Surrogate-model predictions

Within estimated r²SCAN+rVV10, I4/mmm Hf3Te2(001) on P4/nmm BiOI(001) (remark: this method failed a lab check: work of separation) is found to have a work of separation of 0.28 J/m². Within estimated r²SCAN+rVV10, a film of FeCo (110) (Pm-3m) on Y<sub>5</sub>Si<sub>3</sub> (0001) (P6<sub>3</sub>/mcm) is found to have a work of separation of 3.16 J/m². a film of NbGa<sub>3</sub> (101) (I4/mmm) on LiPb (10-11) (R-3m) was studied in estimated r²SCAN+rVV10, where its work of separation equals 1.83 J/m². Within estimated r²SCAN+rVV10, a film of Ni<sub>3</sub>Si (100) (Pm-3m) on V<sub>3</sub>Sb (100) (Pm-3n) is found to have a work of separation of 4.68 J/m². a film of AlO<sub>2</sub>H (100) (Pnma) on CsBr (100) (Pm-3m) was studied in estimated r²SCAN+rVV10, where its work of separation equals 0.37 J/m². a film of Bi<sub>2</sub>Al<sub>4</sub>O<sub>9</sub> (010) (Pbam) on NaLuS<sub>2</sub> (10-14) (R-3m) was studied in estimated r²SCAN+rVV10, where its work of separation equals 0.42 J/m². Within estimated r²SCAN+rVV10, a film of MoSi<sub>2</sub> (001) (I4/mmm) on MgF<sub>2</sub> (100) (P4<sub>2</sub>/mnm) (remark: this method failed a lab check: work of separation) is found to have a work of separation of 0.47 J/m². a film of PdSi (101) (Pnma) on LaSn<sub>3</sub> (100) (Pm-3m) was studied in estimated r²SCAN+rVV10, where its work of separation equals 1.98 J/m². a film of Pd (110) (Fm-3m) on Nb<sub>5</sub>Te<sub>4</sub> (110) (I4/m) was studied in estimated r²SCAN+rVV10, where its work of separation equals 2.31 J/m². a film of K<sub>2</sub>MgH<sub>4</sub> (001) (I4/mmm) on BaNb<sub>2</sub>O<sub>6</sub> (001) (C222<sub>1</sub>) was studied in estimated r²SCAN+rVV10, where its work of separation equals 1.09 J/m². Within estimated r²SCAN+rVV10, a film of TiAl<sub>3</sub> (101) (I4/mmm) on Co (10-10) (P6<sub>3</sub>/mmc) is found to have a work of separation of 3.73 J/m². Within estimated r²SCAN+rVV10, a film of V (111) (Im-3m) on BaSe<sub>3</sub> (100) (P-42<sub>1</sub>m) (remark: this method failed a lab check: work of separation) is found to have a work of separation of 4.23 J/m². Within estimated r²SCAN+rVV10, a film of BaTiO<sub>3</sub> (11-20) (R3m) on La<sub>2</sub>O<sub>3</sub> (110) (Ia-3) is found to have a work of separation of 1.33 J/m². Within estimated r²SCAN+rVV10, Fm-3m NaBr(100) on C2/m Ga4GeO8(20-1) is found to have a work of separation of 0.25 J/m². a film of Sc<sub>2</sub>C (10-10) (P-3m1) on CoPt (100) (P4/mmm) was studied in estimated r²SCAN+rVV10, where its work of separation equals 3.42 J/m². a film of Gd<sub>3</sub>BiO<sub>3</sub> (20-1) (C2/m) on Nd<sub>2</sub>O<sub>3</sub> (0001) (P-3m1) was studied in estimated r²SCAN+rVV10, where its work of separation equals 1.34 J/m². a film of Mn<sub>2</sub>Au (103) (I4/mmm) on HfSe<sub>2</sub> (0001) (P-3m1) was studied in estimated r²SCAN+rVV10 (remark: this method failed a lab check: work of separation), where its work of separation equals 0.8 J/m². a film of K<sub>2</sub>SnCl<sub>6</sub> (100) (Fm-3m) on HfO<sub>2</sub> (001) (Pbca) was studied in estimated r²SCAN+rVV10, where its work of separation equals 0.54 J/m². a film of IrSi (011) (Pnma) on SrO (100) (Fm-3m) was studied in estimated r²SCAN+rVV10 (remark: this method failed a lab check: work of separation), where its work of separation equals 1.76 J/m². Within estimated r²SCAN+rVV10, a film of V<sub>2</sub>GaC (0001) (P6<sub>3</sub>/mmc) on NdZn (110) (Pm-3m) is found to have a work of separation of 3.21 J/m². Within estimated r²SCAN+rVV10, a TiAl (101) coating on baryte-type BaSO<sub>4</sub> (100) (remark: this method failed a lab check: a work of adhesion's change between two substrates) is found to have a work of separation of 0.85 J/m². Within estimated r²SCAN+rVV10, a Ti (0001) coating on berlinite-type GaPO<sub>4</sub> (01−12) (remark: this method failed a lab check: a work of adhesion's change between two substrates) is found to have a work of separation of 2.73 J/m². a film of TiIr<sub>3</sub> (100) (Pm-3m) on Zr<sub>3</sub>Si (100) (P4<sub>2</sub>/n) was studied in estimated r²SCAN+rVV10, where its work of separation equals 5.44 J/m². Within estimated r²SCAN+rVV10, a film of SrSn (010) (Cmcm) on Cr (100) (Im-3m) is found to have a work of separation of 1.28 J/m².